* Ge33S54Y13 glass: an ML model of a learned potential density 3.6 g/cm³
* Si0.42La0.3Al0.23Ta0.05O1.76 glass: an ML model of a learned potential density 4.1 g/cm³